# Estimates from a network trained on simulations for real and hypothetical materials (not simulated directly)

## BaSb2Al2O7 in R32, rhombohedral, iron atom occupying an antimony lattice site
ML-DFT-HSE06 results
remark: further charges may be stable
(0/-) level relative to the valence band maximum: 2.73 eV

## Cu2As/ZnTe(110)
ML-DFT-r2SCAN results
interfacial energy per unit area (γ_int): 0.53 J m-2

## crystalline Pt3RuC4 electrode on a-ZrO2
ML-DFT-r2SCAN results
remark: a learned potential made the glass; this method failed a lab check
eWF: 4.53 eV

## a-Sc2O3-MgO-SiO2 (35.4 mol% MgO and 28.6 mol% SiO2, balance Sc2O3)
ML-DFT-r2SCAN results
remark: a learned potential made the glass
predicted Eg (with band tails): 4.15 eV